# Estimates from a network trained on simulations for possibly hypothetical materials

| Crystal | Symmetry | Case | Functional | Remark | Transition level above valence band (+1/0) [eV] |
|---|---|---|---|---|---|
| AgMg$_{2}$PS$_{4}$ | I$\bar{4}$2m | Se$_{\mathrm{Mg}}$ | ML-HSE06 | further charges may be stable | 0.62 |
| AlV$_{3}$O$_{9}$ | C2/c | F$_{\mathrm{O}}$ | ML-r2SCAN with HSE06 band edges | further charges may be stable | 2.73 |
| Ag$_{2}$HgThTe$_{3}$S | Cm | I$_{\mathrm{Te}}$ | ML-DD-RSH-CAM | further charges may be stable | 1.22 |
| Mg$_{16}$ZrSn$_{15}$P$_{32}$ | I$\bar{4}$ | V$_{\mathrm{P}}$ | ML-DD-RSH-CAM | further charges may be stable | 1.07 |